Predictions of a model fitted to DFT for possibly hypothetical materials (not calculations):

GaSn3Te4 [#166] | ML-HSE06+D3 | heat of formation -0.22 eV/atom